We used a machine-learned model to estimate what the named method would give for every value below; these are not calculations or measurements. Some random noise has been added.

If ML-estimated r2SCAN is used for one Ge atom in place of a host Si atom at the junction of amorphous Ta0.9Nb0.1O2.5 and Si(001) (remark: an idealized interface; a learned potential made the glass), the resulting segregation energy (best interface site versus semiconductor bulk, negative values favour pile-up) is about 0.3 eV.
For the W_i defect at the junction of Lu (hcp) and Si(110) (remark: an idealized interface), ML-estimated r2SCAN gives the segregation energy (best interface site versus semiconductor bulk, negative values favour pile-up) as -3.80 eV.
ML-estimated r2SCAN puts the bulk-to-interface transfer energy (dopant energy at the best interface site minus that in the semiconductor) for one B atom in an interstitial position at the In/Si(111) interface (remark: an idealized interface) at -2.1 eV.
For a substitutional P atom at the plane of contact between RhBi (relaxed from COD 9008914) and Si(001) (remark: an idealized interface), the segregation energy (final minus initial energy as the dopant leaves the semiconductor interior for the best interface site) at the ML-estimated r2SCAN level of theory is -0.92 eV.
ML-estimated r2SCAN | the Mg/SiGe(110) interface with S at an interstitial site (remark: an idealized interface) | segregation energy (negative when the best interface site is more stable than a site inside the semiconductor) | -4.0 eV
The best-site segregation energy obtained with ML-estimated r2SCAN for an interface between La (fcc) and Si(110) containing the P-on-Si substitution (remark: an idealized interface) is about -1.2 eV.
Next is Ti3Cu4 on Ge(001) with the Te-on-Ge substitution at the interface (remark: an idealized interface), where ML-estimated r2SCAN puts the best-site segregation energy (interface minus semiconductor interior) at -2.8 eV.
The ML-estimated r2SCAN functional places the segregation energy (energy change on moving the dopant from inside the semiconductor to its most stable interface site) for an interface between Sc2Pt and Si(001) containing substitutional As on the Si site (remark: an idealized interface) at about -0.6 eV.
ML-estimated r2SCAN puts the dopant segregation energy (best interface site relative to the semiconductor interior, negative if the interface is preferred) for a single Cr interstitial sitting between the HfGe2 film and the Si(001) surface (remark: an idealized interface) at about -1.64 eV.
The value we adopt for the ML-estimated r2SCAN dopant segregation energy (best interface site relative to the semiconductor interior, negative if the interface is preferred) of an interface between amorphous Hf0.9Si0.1O1.45N0.36 and SiGe(001) containing Ni at an interstitial site (remark: an idealized interface; a learned potential made the glass) is about -0.4 eV.
